Machine-learning estimates:

We ran ML-r2SCAN+rVV10 on TaCsTe4 in bilayer form (remark: this method failed a lab check) and found that its work of separation W_sep is 0.298 J m-2.